Approximate values from a learned model.

Q: What does ML-DFT-r2SCAN give for orthorhombic Mn<sub>4</sub>ZnAu (space group No. 44)?
A: The width of the photon-energy range with hyperbolic dispersion is 0.00 eV.

Q: What does ML-r2SCAN+rVV10 give for orthorhombic SrHfSb<sub>2</sub>Au<sub>2</sub> (space group No. 62)?
A: The width of the photon-energy range with hyperbolic dispersion is 0.00 eV.

Q: What does ML-DFT-r2SCAN give for orthorhombic ScPtTa (space group No. 62)?
A: The width of the photon-energy range with hyperbolic dispersion is 0.00 eV.

Q: What does ML-DFT-r2SCAN give for rhombohedral La<sub>2</sub>SeCl<sub>2</sub> (space group No. 166)?
A: The width of the photon-energy range with hyperbolic dispersion is 0.62 eV.

Task: estimate the ML-DFT-r2SCAN result for rhombohedral Sc<sub>3</sub>Ru<sub>4</sub>Si (space group No. 166).
Answer: width of the photon-energy range with hyperbolic dispersion 0.00 eV

Task: estimate the ML-DFT-r2SCAN result for hexagonal Ba<sub>3</sub>Mn<sub>4</sub>Zn<sub>12</sub>Sn<sub>9</sub> (space group No. 176).
Answer: width of the photon-energy range with hyperbolic dispersion 0.00 eV

Task: estimate the ML-DFT-r2SCAN result for orthorhombic Ir<sub>6</sub>Ga<sub>5</sub>Al (space group No. 71).
Answer: width of the photon-energy range with hyperbolic dispersion 0.00 eV

Task: estimate the ML-DFT-r2SCAN result for monoclinic Ca<sub>3</sub>F<sub>4</sub>Zn<sub>2</sub> (space group No. 12).
Answer: width of the photon-energy range with hyperbolic dispersion 1.08 eV

Task: estimate the ML-DFT-r2SCAN result for tetragonal Ni<sub>12</sub>Ge<sub>5</sub>Sb<sub>5</sub>Pd<sub>18</sub> (space group No. 139).
Answer: width of the photon-energy range with hyperbolic dispersion 0.00 eV

Q: What does ML-DFT-r2SCAN give for Zr5Ge3C (space group P63/mcm)?
A: The width of the photon-energy range with hyperbolic dispersion is 0.00 eV.

Task: estimate the ML-DFT-r2SCAN result for orthorhombic La<sub>8</sub>ScIn<sub>16</sub>Ni<sub>7</sub> (space group No. 63).
Answer: width of the photon-energy range with hyperbolic dispersion 0.00 eV

Q: What does ML-DFT-r2SCAN give for monoclinic Y<sub>15</sub>Sb<sub>8</sub>As<sub>4</sub>O<sub>3</sub> (space group No. 5)?
A: The width of the photon-energy range with hyperbolic dispersion is 0.00 eV.

Q: What does ML-DFT-r2SCAN give for orthorhombic In<sub>5</sub>AgAs<sub>2</sub> (space group No. 71)?
A: The width of the photon-energy range with hyperbolic dispersion is 0.00 eV.

Task: estimate the ML-DFT-r2SCAN result for tetragonal Ti<sub>3</sub>AlCu<sub>4</sub>Sn<sub>16</sub> (space group No. 121).
Answer: width of the photon-energy range with hyperbolic dispersion 0.00 eV

Q: What does ML-DFT-r2SCAN give for orthorhombic HfInSnPd<sub>2</sub> (space group No. 51)?
A: The width of the photon-energy range with hyperbolic dispersion is 0.00 eV.

Q: What does ML-DFT-r2SCAN give for tetragonal Y<sub>4</sub>AsP<sub>3</sub>O<sub>4</sub> (space group No. 121)?
A: The width of the photon-energy range with hyperbolic dispersion is 0.86 eV.